Surrogate-model predictions

ML-predicted HSE06 run on monoclinic HfO2, extra, interstitial O atom beside interstitial Fe finished: charge-neutral pair binding energy = 2.69 eV
ML-predicted HSE06 run on 4H-SiC in P63mc, Cl_Si-H_i complex finished: neutral-state association energy = 2.78 eV
ML-estimated HSE06 run on α-quartz SiO2, aluminum atom occupying a silicon site next to tellurium substituting for oxygen finished: binding energy, neutral complex from neutral partners = 2.55 eV
estimated HSE06 run on monoclinic ZrO2 in P21/c, first-neighbour pair formed by the C interstitial and Si occupying one Zr site finished: E_B (neutral) = 1.95 eV